To the reader: each result here is what a machine-learned model estimates the named functional would give, not a calculation or measurement. Some random noise has been added.

Note on Re on Ge's site next to Ru on Ge's site in diamond-cubic Ge (Fd-3m): binding energy (positive if they attract) (between neutral defects) with ML-estimated HSE06 is 1.0 eV.
The value we adopt for the ML-estimated HSE06 binding energy (positive if they attract) (between neutral defects) of Ni on a lattice site next to S on a lattice site in Ge is about 2.1 eV.
In the case of one nitrogen atom in an interstitial position trapped by a vacant site bordered by one As in substitutional positions in Si, the trapping energy (energy released when the neutral cluster binds one more neutral interstitial) from ML-estimated HSE06 is about 3.84 eV.
The predicted association energy (neutral pair from neutral constituents, positive = bound) for the B$_{Ge}$–Ni$_{Ge}$ complex in Ge (germanium), using ML-estimated HSE06, is -0.2 eV.
For the complex formed when one sulfur atom in an interstitial position joins the Sn3V complex in Ge (germanium), the ML-estimated HSE06 sequential binding energy (energy with which the preformed neutral cluster holds one further neutral interstitial) is 2.6 eV.
